formula; space group; method; predicted bandgap energy [eV]
hexagonal TiPdGe; P6̄2m, #189; ML-r2SCAN; 0.00
monoclinic VNb₃Ge₄; Pm, #6; ML-r2SCAN; 0.00
trigonal K₃(TeO₃)I; P3, #143; ML-r2SCAN; 4.23
monoclinic Sc₂RhGe₆; C2/m, #12; ML-r2SCAN; 0.00
Nb2IrS5; C2/m; ML-r2SCAN; 0.00
monoclinic Rb₃MgBr₅; P2₁/c, #14; ML-r²SCAN+rVV10; 4.52
Ca2PdAl; R3m; ML-r²SCAN+rVV10; 0.00
trigonal AgTaNbS₄; P3m1, #156; ML-r²SCAN+rVV10; 0.00
monoclinic BeTiN₂; Pm, #6; ML-r²SCAN+rVV10; 1.41
monoclinic Na₂ZnPtO₄; P2/m, #10; ML-r²SCANh; 2.50
monoclinic Ba₂Cd₂(PO₄)₂(TeO₃); P2₁/c, #14; ML-r2SCAN; 4.09
orthorhombic Mg₅Sc₈MoN₁₂; Cmmm, #65; ML-r2SCAN; 0.00
orthorhombic Pd₆AuAl₂; Fmmm, #69; ML-r2SCAN; 0.00
rhombohedral MgTiIr₂; R3m, #160; ML-r2SCAN; 0.00
orthorhombic KMo₄N₅; Cccm, #66; ML-r²SCAN+rVV10; 0.00
monoclinic Na₃Al₂P₃; P2₁/m, #11; ML-r²SCAN+rVV10; 2.05
tetragonal SrAu₄Sn₆; I4̄2m, #121; ML-PBEsol; 0.00
monoclinic Rb₂Ge₃Te₂S₃; Pc, #7; ML-r²SCAN+rVV10; 1.58
monoclinic (OF₃)₂·HF; C2, #5; ML-r²SCAN+rVV10; 3.43
Ga7Pd10Pt7; P3; ML-r2SCAN; 0.00
monoclinic CaPt₃Si₂; C2/m, #12; ML-r2SCAN; 0.00
tetragonal Ca₂ThGe₈O₂₀; I422, #97; ML-r2SCAN; 3.97
trigonal Li₂NiSi₂; P3̄m1, #164; ML-r2SCAN; 0.00
orthorhombic Al₄O₃; Pmc2₁, #26; ML-r²SCAN+rVV10; 0.00